cubic TaC(100)/tetragonal Ni₃P(110) interface by ML-r2SCAN+rVV10 => contact potential -1.25 eV